AgGa7 [Fm-3m, cubic], neutral V_Ag, Ag-rich limit; ML-r²SCAN; energy of formation: 0.04 eV
NbHf2In2C2 [P63/mmc], (11-20) surface; ML-r²SCAN; hydrogen adsorption energy calculated with the r²SCAN functional: -0.96 eV